# Values estimated by a neural network for real and hypothetical materials (not simulated directly)

Within ML-r²SCAN+rVV10, strontium disulfide (112) [I4/mcm] on top of magnesium selenide (100) [Fm-3m] is found to have a shortest interatomic distance across the interface of 2.6 Å.

zinc germanium nitride (100) [Pna2_1] on top of Bi2Te2S(0001) [R-3m] was studied in ML-r²SCAN+rVV10, where its shortest interatomic distance across the interface equals 2.7 Å.

nickel nitride (0001) [P6_322] on top of Hf3Te2(001) [I4/mmm] was studied in ML-r²SCAN+rVV10, where its shortest interatomic distance across the interface equals 2.4 Å.

Pnma ZrPtGe(001) on I41/amd HfSiO4(100), fit 4 was studied in ML-r²SCAN+rVV10, where its shortest interatomic distance across the interface equals 2.1 Å.

tin diselenide (0001) [P-3m1] on top of HgCdTe2(001) [P-4m2] [zincblende (100)] was studied in ML-r²SCAN+rVV10, where its shortest interatomic distance across the interface equals 3.3 Å.

zinc fluoride (100) [P4_2/mnm] on top of yttrium hexaboride (110) [Pm-3m] was studied in ML-r²SCAN+rVV10, where its shortest interatomic distance across the interface equals 1.6 Å.

Within ML-r²SCAN+rVV10, LiPb(01-12) [R-3m] on top of iron disulfide (100) [Pa-3] is found to have a shortest interatomic distance across the interface of 2.4 Å.

hafnium dihydride (101) [I4/mmm] on top of nickel subsulfide (01-12) [R32] was studied in ML-r²SCAN+rVV10, where its shortest interatomic distance across the interface equals 1.8 Å.

Within ML-r²SCAN+rVV10, AlInN2(100) [Pmc2_1] [wurtzite (11-20)] on top of titanium dioxide (101) [P4_2/mnm] is found to have a shortest interatomic distance across the interface of 1.8 Å.

Pm-3n Nb3Ge(110) on Pm-3m Sc3InN(110) was studied in ML-r²SCAN+rVV10, where its shortest interatomic distance across the interface equals 2.3 Å.

Within ML-r²SCAN+rVV10, SrSn(001) [Cmcm] on top of cesium tellurium chloride (100) [Fm-3m] is found to have a shortest interatomic distance across the interface of 2.9 Å.

beryllium selenide (110) [F-43m] on top of diniobium carbide (100) [Pnma] was studied in ML-r²SCAN+rVV10, where its shortest interatomic distance across the interface equals 1.9 Å.

Within ML-r²SCAN+rVV10, hafnium monosilicide (110) [Pnma] on top of niobium arsenide (001) [I4_1md], lattice match 3 is found to have a shortest interatomic distance across the interface of 2.5 Å.

Within ML-r²SCAN+rVV10, zinc orthostannate (100) [Imma] [spinel (110)] on top of tin selenide (100) [Pnma], lattice match 2 is found to have a shortest interatomic distance across the interface of 2.1 Å.

hafnium oxide (11-1) [P2_1/c] on top of niobium triselenide (101) [P2_1/m] was studied in ML-r²SCAN+rVV10, where its shortest interatomic distance across the interface equals 2.3 Å.

Pm-3n W(100) on Fm-3m MgO(100), fit 2 was studied in ML-r²SCAN+rVV10, where its shortest interatomic distance across the interface equals 2.1 Å.

P63/mmc RhTe(10-10) on P4/nmm CuMnAs(001) was studied in ML-r²SCAN+rVV10, where its shortest interatomic distance across the interface equals 2.5 Å.

Within ML-r²SCAN+rVV10, P63/mmc Nd(0001) on Imm2 Cu2SnTe3(010) is found to have a shortest interatomic distance across the interface of 2.9 Å.

Within ML-r²SCAN+rVV10, beryllium oxide (10-10) [P6_3mc] on top of zirconia(111) [Fm-3m] is found to have a shortest interatomic distance across the interface of 1.6 Å.

Within ML-r²SCAN+rVV10, LaRu2(110) [Fd-3m] on top of KYS2(10-14) [R-3m], lattice match 2 is found to have a shortest interatomic distance across the interface of 2.3 Å.

Within ML-r²SCAN+rVV10, zinc sulfide (110) [F-43m] on top of hafnium silicate (110) [I4_1/amd] is found to have a shortest interatomic distance across the interface of 2.1 Å.

Within ML-r²SCAN+rVV10, niobium diboride (10-11) [P6/mmm] on top of cobalt(II) oxide (100) [Fm-3m] is found to have a shortest interatomic distance across the interface of 2.0 Å.

gallium oxide (10-11) [R-3c] on top of copper indium diselenide (101) [I-42d] was studied in ML-r²SCAN+rVV10, where its shortest interatomic distance across the interface equals 2.1 Å.

Within ML-r²SCAN+rVV10, P-4m2 AlGaAs2(100) [zincblende (110)] on Pbca HfO2(010) is found to have a shortest interatomic distance across the interface of 1.8 Å.